| formula | symmetry | case | method | remark | result |
|---|---|---|---|---|---|
| Zr4NS5 | C2/m | - | ML-DFT (r2SCAN) | - | formation energy -1.79 eV/atom |
| NbNa3Te4 | P-43m, cubic | - | ML-r2SCAN and r2SCAN+rVV10 | - | electronic permittivity 4.29 |
| SnMgAg2S4 | I-4, tetragonal | Mg_Sn | ML-hybrid DFT (HSE06) | further charges may be stable | transition level above valence band (+1/0) 0.23 eV |
| hafnium | P6_3/mmc, hexagonal | dilute Sc impurity | ML-DFT (r2SCAN) | - | heat of solution from its element 0.02 eV |
| Ba3RaO4 | Pm-3m, cubic | - | ML-hybrid DFT (HSE06) | - | predicted band gap 3.09 eV |
| Zr2Ba2SeS5 | Pmc2_1, orthorhombic | - | ML-r2SCAN+rVV10 | - | predicted band gap 0.87 eV |
| Zr/Hf-doped GeO2 glass (12 cation % Zr and 7 cation % Hf) | - | - | ML-r2SCAN with HSE06's shift | a learned potential made the glass; this method failed a lab check | predicted Tauc gap 4.99 eV |
| In5Lu5Te8Se2 | R-3m, rhombohedral | migration of the indium vacancy, ion charge: 1, path: the easiest | ML-HSE06 on a learned potential's paths | - | migration barrier 0.95 eV |